# Machine-learning estimates for real and hypothetical materials

With ML-BEEF-vdW, on RPBE's structures, we obtain for the Mn$_3$Ni$_{12}$Au(110) surface [P4/mmm, no. 123] a BEEF-vdW hydrogen adsorption energy E$_{ads}$ of -0.48 eV.
Calculations on the HfTm$_3$N$_4$(100) surface [Pm$\bar{3}$m, no. 221] with an ML model of the study of adsorption in HSE06+D4 (starting from r2SCAN's structures) yield an energy change on oxygen adsorption using the HSE06 hybrid functional with Grimme's D4 dispersion of -0.74 eV.
With ML-RPBE, we obtain for the TaMn$_3$AlFe(01$\bar{1}$3) surface [P$\bar{3}$m1, no. 164] a ΔE_CO* (RPBE) of -1.92 eV.
With ML-RPBE, we obtain for the BaPt$_4$Ge$_2$(211) surface [P4$_2$/mnm, no. 136] an adsorption energy of atomic hydrogen at the GGA-RPBE level of -0.36 eV.
Calculations on the In$_2$PbO$_5$(211) surface [Pnma, no. 62] with ML-DFT-r2SCAN yield a r²SCAN adsorption energy of O of 2.91 eV.
Calculations on the Ba$_3$Si(101) surface [Pnma, no. 62] with ML-RPBE yield an adsorption energy of atomic oxygen at the GGA-RPBE level of -2.46 eV.
With ML-DFT-r2SCAN, we obtain for the AgCu$_2$AsO$_4$(001) surface [P$\bar{4}$2c, no. 112] a r²SCAN adsorption energy of H of 0.29 eV.
With an ML model of the study of adsorption in HSE06+D4 (starting from r2SCAN's structures), we obtain for the NaLiZnGeTe$_4$(010) surface [Pmc2$_1$, no. 26] an energy change on sulfur adsorption using the HSE06 hybrid functional with Grimme's D4 dispersion of 0.39 eV.
Calculations on the CaRu$_2$Zn$_3$(10$\bar{1}$0) surface [P6/mmm, no. 191] with ML-RPBE yield an adsorption energy of atomic hydrogen at the GGA-RPBE level of -0.52 eV.
Calculations on the Li$_2$PtGa(210) surface [F$\bar{4}$3m, no. 216] with an ML model of the study of adsorption in HSE06 (starting from r2SCAN's structures) yield a hybrid-DFT (HSE06) adsorption energy for *S of -1.71 eV.
With an ML model of the study of adsorption in HSE06 (starting from r2SCAN's structures), we obtain for the (010) surface of Er4Ni13C4 [Cmmm] a hybrid-DFT (HSE06) adsorption energy for *H of -0.92 eV.
Calculations on the (110) surface of Fe2VAl [P4/mmm] with ML-RPBE yield an adsorption energy of atomic sulfur at the GGA-RPBE level of -2.59 eV.
With an ML model of the study of adsorption in HSE06 (starting from r2SCAN's structures), we obtain for the (001) surface of La2CrN4 [Pnma] a hybrid-DFT (HSE06) adsorption energy for *S of -0.77 eV.
Calculations on the (100) surface of ZrFe4Rh [F-43m] with ML-BEEF-vdW, on RPBE's structures yield a BEEF-vdW hydrogen adsorption energy E$_{ads}$ of -0.59 eV.
With ML-RPBE, we obtain for the Ti$_3$CN$_2$(11$\bar{2}$) surface [C2/c, no. 15] an adsorption energy of atomic carbon at the GGA-RPBE level of 3.16 eV.
Calculations on the (010) surface of La2Zn3 [Cmcm] with ML-DFT-r2SCAN yield a r²SCAN adsorption energy of H of -0.59 eV.
Calculations on the (103) surface of LaMnCuSi2 [I-4m2] with ML-DFT-r2SCAN yield an adsorption energy of H$_2$O calculated with the r²SCAN functional of -0.73 eV.
Calculations on the Ba$_2$Sn$_3$O$_8$(10$\bar{1}$) surface [P2$_1$/m, no. 11] with an ML model of the study of adsorption in HSE06 (starting from r2SCAN's structures) yield a hybrid-DFT (HSE06) adsorption energy for *H of 0.10 eV.
Calculations on the (112) facet of PrCu2Te2 [I4/mmm, No. 139] with ML-RPBE yield an adsorption energy of atomic oxygen at the GGA-RPBE level of 0.21 eV.
With ML-RPBE, we obtain for the Th$_4$Ti$_3$In$_3$As$_3$Au(10$\bar{1}$1) surface [P6/mmm, no. 191] an adsorption energy of atomic hydrogen at the GGA-RPBE level of -0.71 eV.
With ML-RPBE, we obtain for the ZnPt$_3$Si$_4$(011) surface [Pm, no. 6] an adsorption energy of atomic hydrogen at the GGA-RPBE level of -0.65 eV.
With ML-DFT-r2SCAN, we obtain for the (01-12) surface of Li2YBiTe [P-3m1] an adsorption energy of COOH calculated with the r²SCAN functional of -0.93 eV.
With ML-DFT-r2SCAN, we obtain for the Zr$_5$O$_2$Sn$_5$(101) surface [C2/m, no. 12] a r²SCAN adsorption energy of N of -1.84 eV.
With ML-RPBE, we obtain for the (110) facet of TmRh2SiC [Cmcm, No. 63] an adsorption energy of atomic hydrogen at the GGA-RPBE level of -0.57 eV.